## C2 Li2 Sc1 Y1 (F-43m, no. 216)
ML-r2SCAN meta-GGA results
electron effective mass m*: 0.45 m0

## Ba1 O4 Pb1 Sr1 (Pmc2_1, no. 26)
ML-HSE06 with spin-orbit coupling where it matters, over all directions results
electron effective mass m*: 0.43 m0

## Ca2 Se4 Sn1 (Pnma, no. 62)
ML-r²SCAN+rVV10 results
electron effective mass m*: 0.80 m0

## Np1 O8 P2 Rb1 (C2/m, no. 12)
ML-r2SCAN meta-GGA results
electron effective mass m*: 7.0 m0

## Ag1 Ce2 Fr6 I18 Mo3 (Fm-3m, no. 225)
ML-r²SCAN+U+rVV10 results
electron effective mass m*: 7.6 m0

## Cl6 Ga1 Rh1 (C2, no. 5)
ML-r²SCAN+rVV10 results
electron effective mass m*: 3.6 m0

## Ba4Zr3TiO12 (I4mm)
ML-r2SCAN meta-GGA results
electron effective mass m*: 0.83 m0

## Dy3 In4 La1 O12 (C222, no. 21)
ML-r2SCAN meta-GGA results
electron effective mass m*: 0.37 m0